In place of calculations or measurements, all entries below give a machine-learned model's estimate of what the named method would yield. Some random noise has been added.

With the surrogate DFT (r2SCAN) functional, the relaxed work of separation (cost per unit area of detaching the film, with the impurity on the more favourable face) for Sb(0001) on S-terminated Ti₂SC(0001) with 7.5 magnesium atoms per square nanometre trapped beneath the film (remark: not checked against measurements) works out to 1.2 J m⁻².
For reference, the surrogate hybrid DFT (HSE06) complex binding energy (neutral pair from neutral constituents, isolated defects minus complex) for the complex formed by substitutional Au and substitutional Be in Ge is 0.6 eV.
The short answer is that the surrogate r2SCAN+rVV10 work of separation for the Pt(001)/PtCoO₂(011̄2) interface after the addition of an amount of oxygen equivalent to 0.89 ML (remark: this method has passed no lab check, and failed one on pairs that react) is 2.1 J m⁻².
Note that the surrogate hybrid DFT (HSE06) binding energy E_b (neutral pair from neutral constituents, positive = bound) for La on Ge's site next to Ni on Si's site in zinc-blende SiGe (F-43m, an ordered alloy) is 2.07 eV.
For the energy of segregation (dopant at the optimal interface site minus dopant in the semiconductor) of the scandium interstitial sitting between the VRh₃ film and the SiGe(001) surface (remark: an idealized interface), surrogate DFT (r2SCAN) yields -3.9 eV.
Surrogate hybrid DFT (HSE06) E$_{bind}$ (neutral pair from neutral constituents, > 0 is attractive) for Sc$_{\mathrm{W}}$-Li$_{\mathrm{W}}$ in 2H-tungsten disulphide (P6$_{3}$/mmc): 0.5 eV.
Turning to an extra copper atom between lattice sites at an interface site in the a-HfO₂/Si(001) stack (remark: an idealized interface; a learned potential made the glass), the surrogate DFT (r2SCAN) best-site segregation energy (interface minus semiconductor interior) amounts to -0.1 eV.
Note on Tl(0001) on Ti₂N(110) with boron at an areal density of 8.6 nm^-2 where the two meet (remark: not checked against measurements): work of adhesion (energy per area to part the interface into relaxed surfaces, leaving the impurity where the energy is lower) with surrogate DFT (r2SCAN) is 1.3 J m⁻².
For the segregation energy (best interface site versus semiconductor bulk, negative values favour pile-up) of an interface between Er and Si(110) containing hafnium at an interstitial site (remark: an idealized interface), surrogate DFT (r2SCAN) yields about -2.1 eV.
For the hydrogen adatom immediately neighbouring sulfur occupying one Se site in single-layer MoSe₂, the pair binding strength (energy by which the neutral pair lies below its separate neutral constituents) expected from surrogate hybrid DFT (HSE06) is 0.6 eV.
With the surrogate DFT (r2SCAN) functional, the energy of segregation (dopant at the optimal interface site minus dopant in the semiconductor) for the antimony-on-Si substitution at the junction of NiZn and Si(001) (remark: an idealized interface) works out to -0.54 eV.
Result for the Nb₃Ge (A15)/Si(111) heterointerface hosting a single platinum interstitial (remark: an idealized interface), surrogate DFT (r2SCAN) level, interfacial segregation energy (energy at the preferred interface site, taking the semiconductor interior as zero): -2.1 eV.
Surrogate hybrid DFT (HSE06) binding energy (positive if they attract) (between neutral defects) for the complex formed by a F-for-Si substitution and a Se-for-Si substitution (F_Si–Se_Si) in zinc-blende SiGe (F-43m, an ordered alloy): about 1.67 eV.
According to surrogate hybrid DFT (HSE06), the neutral-interstitial binding energy for manganese at an interstitial site held at the vacancy-dopant cluster Te4V in diamond cubic Si (Fd-3m) equals about 0.5 eV.
Turning to a layer of Cr(110) on a substrate of Pd₂Si(101̄1) with nitrogen at a dose of 9.4e14 cm^-2 sandwiched between them (remark: this method has passed no lab check, and failed one on pairs that react), the surrogate r2SCAN+rVV10 work of adhesion (energy per area to part the interface into relaxed surfaces, leaving the impurity where the energy is lower) amounts to 1.68 J m⁻².
In this work, the binding energy (positive if they attract) (between neutral defects) for interstitial Mn next to interstitial Ti in diamond-cubic Ge (Fd-3m) at the surrogate hybrid DFT (HSE06) level is 2.2 eV.
Surrogate hybrid DFT (HSE06) puts the E_bind for neutral pair from neutral constituents (positive = bound) for Bi on Hf's site next to interstitial Mn in monoclinic HfO2 (P21/c) at 1.4 eV.
